formula; theory; remark; estimated band gap energy by the Tauc method [eV]
amorphous Si₀.₄Al₀.₃₃Y₀.₂₇O₁.₇; ML-r²SCAN with HSE06's shift; "a learned potential made the glass; this method failed a lab check"; 6.34
amorphous Ti₀.₄₅Ta₀.₃₅Al₀.₂O₂.₀₇₅; ML-r²SCAN with HSE06's shift; "a learned potential made the glass; this method failed a lab check"; 4.26